Machine-learning estimates, not calculations

ML-predicted r2SCAN+rVV10 predicts that hexagonal NbAu2(10-10)/CsCl-type TiRe(100) has a work of separation per unit area of 6.32 J/m^2. ML-predicted r2SCAN+rVV10 predicts that monoclinic Cu2GeS3(010)/cubic SrO(100) has a work of separation per unit area of 0.77 J/m^2. ML-predicted r2SCAN+rVV10 gives delafossite PtCoO2(0001)/tetragonal MnAl(201) a work of separation per unit area of 5.8 J/m^2. ML-predicted r2SCAN+rVV10 gives tetragonal MnIr(110)/tetragonal Ba3SiO5(110) (remark: this method failed a lab check: work of separation) a work of separation per unit area of 1.54 J/m^2.